Approximate values from a learned model for materials that may not exist (not first-principles results)

| Compound | Symmetry | Functional | Largest frequency gap in the phonon band structure [cm⁻¹] |
|---|---|---|---|
| LaY<sub>6</sub>O<sub>8</sub> | R-3 | ML-r²SCAN | 33 |
| CsLiZn<sub>2</sub>O<sub>3</sub> | P4<sub>2</sub>/mnm | ML-r²SCAN | 24 |
| Ba<sub>2</sub>CrInSe<sub>5</sub> | Cmc2<sub>1</sub> | ML-r2SCAN+rVV10 | 12 |
| EuSe | I4<sub>1</sub>/amd | ML-r2SCAN+rVV10 | 4 |